Machine-learning estimates for possibly hypothetical materials (not simulated directly).

When ZrVO4F in C2/m, #12 is calculated with ML-r²SCAN, the constant-volume specific heat (Cv, 298 K) is 0.58 kJ/(kg K).
When SnRa2O4 in I4/mmm, #139 is calculated with ML-r²SCAN, the constant-volume specific heat (Cv, 298 K) is 0.24 kJ/(kg K).